Within ML-r²SCAN, AlTiP [P4/nmm, no. 129] is found to have a shear elastic modulus of 70 GPa.
Within ML-r²SCAN, LaScTeO6 [P-31c, no. 163] is found to have a shear elastic modulus of 57 GPa.
Within ML-r²SCAN, V4W5Mo [P4/mmm] is found to have a shear elastic modulus of 89 GPa.
Within ML-r²SCAN, FeAu2O4 [Cmmm] is found to have a shear elastic modulus of 32.2 GPa.
Ca3MgGeTe5 [R-3m, no. 166] was studied in ML-r²SCAN, where its shear elastic modulus equals 28.2 GPa.
ErGeTe4 [P-1, no. 2] was studied in ML-r²SCAN+D4, where its shear elastic modulus equals 11.6 GPa.
Within ML-r²SCAN, Al5V6Cu6RhAu2 [I-43m] is found to have a shear elastic modulus of 63 GPa.
Within ML-r²SCAN+U, Ca10Ni5Ta4O30 [R-3m, no. 166] is found to have a shear elastic modulus of 91 GPa.